Zn2AsN3 (Cmc21) was studied in ML-r²SCAN, where its average lattice thermal conductivity κL at 300 K without isotope scattering (Boltzmann transport equation, r2SCAN) equals 40 W/(m K).
Within ML-r²SCAN, Al3ReTa2 (P6_3/mmc, hexagonal) is found to have a predicted bandgap of 0.00 eV.
Within ML-r²SCAN+rVV10 with HSE06 band edges, the Ru(0001)/Li3PO4(110) (lithiophosphate structure) interface is found to have an n-SBH of 4.56 eV.
Ca2GeO4(100) on top of LiCoO2(10-14) was studied in ML-r²SCAN+rVV10 (remark: this method failed a lab check), where its interface separation energy equals 1.07 J/m2.
A N_i center in In2MgN4Si (P2_1/m, monoclinic) was studied in ML-HSE06 (remark: further charges may be stable), where its (+/0) CTL above the VBM equals 1.44 eV.
Ca4Cd2S3Te3 (P-3m1, trigonal) was studied in ML-r²SCAN, where its ε_elec from r2SCAN equals 5.97.
Within ML-r²SCAN+rVV10, non-crystalline Ag9Si35Te56 (at.%) (remark: a learned potential made the glass) is found to have a formation energy of 0.08 eV/atom.
Within ML-r²SCAN+rVV10, Ge3HfSb2TeZr2 (P4/nmm, tetragonal) is found to have a shear modulus of elasticity of 65 GPa.
Al8Hf3W (R3m, rhombohedral) was studied in ML-r²SCAN, where its predicted bandgap equals 0.00 eV.
Within ML-r²SCAN+rVV10 with HSE06 band edges, the rhombohedral Al2O3(01-12)/SiGe(110) interface is found to have a VBO (film relative to the substrate) of -4.76 eV.
Mg2NiGe2 (C2/m) was studied in ML-r²SCAN, where its Drude plasma frequency equals 4.71 eV.
Li2ZnGeSe4 (Pcca) was studied in ML-HSE06, where its predicted bandgap equals 2.65 eV.
Within ML-r²SCAN, the (013) CoNiSc surface (Imma, orthorhombic) is found to have a γ_surf of 2.07 J/m2.
Fm-3m LiBr(100) on F-43m Li2AgSb(110) was studied in ML-r²SCAN+rVV10 with HSE06 band edges, where its VBO (film relative to the substrate) equals -4.42 eV.
the Ni(111)/Y2Si2O7(110) (thortveitite structure) interface was studied in ML-r²SCAN+rVV10 (remark: this method failed a lab check), where its work of interfacial separation per unit area equals 1.18 J/m2.
PbI2 monolayer supported on Ru(11-20) was studied in ML-r²SCAN+rVV10, where its ideal work of separation (unrelaxed) equals 1.76 J/m2.